Calculated results with some random noise added

The v_Hf-H_i associate in polar orthorhombic hafnium oxide (Pca2_1, no. 29) was studied in approximate HSE (remark: the host may rearrange around v_Hf–H_i(+1); v_Hf(0) can rearrange into a lower defect; the host may rearrange around v_Hf(0); v_Hf can rearrange into a lower defect), where its pairing energy for v_Hf (q = 0) + H_i (q = +1) → (v_Hf–H_i) (q = +1) (energy released on pairing) equals 1.1 eV.
The Mg_Ga-Be_i associate in gallium nitride (GaN) was studied in approximate HSE, where its pairing energy for E_F at the CBM (energy released on pairing) equals 1.47 eV.
The C_Si-v_Si associate in silicon (Si) was studied in approximate HSE, where its trap level E_t − E_v (0/-) equals 0.36 eV.
Mg on Si's site next to a vacancy of Si in 4H-SiC (P63mc) was studied in approximate HSE (remark: Mg_Si–v_Si(0) can rearrange into a lower defect; Mg_Si–v_Si can rearrange into a lower defect), where its trap level E_t − E_v (+/0) equals 0.14 eV.
The Hf_Al-v_Al associate in theta-alumina was studied in approximate HSE, where its trap level E_t − E_v (-/2-) equals 2.05 eV.
Within approximate HSE, the Sr_Hf-W_Hf associate in ordered Hf0.5Zr0.5O2 (Pc, no. 7) (alloy in an ordered configuration) (remark: the host may rearrange around Sr_Hf–W_Hf(+3); the host may rearrange around Sr_Hf(+1)) is found to have a pairing energy for Sr_Hf (q = +1) + W_Hf (q = +2) → (Sr_Hf–W_Hf) (q = +3) (energy released on pairing) of 0 eV.
Within approximate HSE, the Si_B-v_B associate in h-boron nitride (remark: Si_B–v_B(+1) has rearranged away from the named sites) is found to have a trap level E_t − E_v (+/0) of 2.18 eV.
The C_O-Hf_Si associate in α-quartz silica was studied in approximate HSE (remark: C_O–Hf_Si(+1) may not be converged; the host may rearrange around C_O–Hf_Si(+1)), where its trap level E_t − E_v (+/0) equals 3.52 eV.
Al on Ga's site next to interstitial O in β-Ga2O3 (C2/m) was studied in approximate HSE, where its pairing energy for Al_Ga (q = 0) + O_i (q = 0) → (Al_Ga–O_i) (q = 0) (energy released on pairing) equals -0.06 eV.
Within approximate HSE, the B_Al-Ga_Al associate in aluminum nitride (AlN) is found to have a pairing energy for B_Al (q = +1) + Ga_Al (q = 0) → (B_Al–Ga_Al) (q = +1) (energy released on pairing) of 0.49 eV.
An Y_Ge center in α-quartz germanium dioxide (P3_121, no. 152) was studied in approximate HSE (remark: Y_Ge can rearrange into a lower defect; the host may rearrange around Y_Ge(+1); the host may rearrange around Y_Ge(+2); a lower state of Y_Ge(+2) may be missing), where its trap level E_t − E_v (2+/+) equals 0.69 eV.
Mo on W's site next to a vacancy of W in 2H-WSe2 (P63/mmc) was studied in approximate HSE, where its pairing energy for Mo_W (q = 0) + v_W (q = -3) → (Mo_W–v_W) (q = -3) (energy released on pairing) equals 0.17 eV.